Neural-network predictions for possibly hypothetical materials (not first-principles results):

[ML-r2SCAN+U] rhombohedral V2Fe4SrO12 in R-3, No. 148, at 300 K: lattice thermal conductivity κ_L for 100 nm grains = 2.15 W/m-K
[ML-DFT (r2SCAN)] cubic Li2Ta2SiGeOs2 in F-43m, No. 216, at 300 K: lattice thermal conductivity κ_L for 100 nm grains = 10.2 W/m-K
[ML-r2SCAN+U] monoclinic W3V2O14 in P21/c, No. 14, at 300 K: lattice thermal conductivity κ_L for 100 nm grains = 2.54 W/m-K
[ML-DFT (r2SCAN)] hexagonal Cd3GeO5 in P63mc, No. 186, at 300 K: lattice thermal conductivity κ_L for 100 nm grains = 1.89 W/m-K